Estimated by a model fitted to DFT

compound & case & functional & charge-neutral pair binding energy [eV] \\
\hline
baddeleyite-type HfO2 & N at an interstitial site next to Sc substituting for Hf & ML-estimated HSE06 & 2.57 \\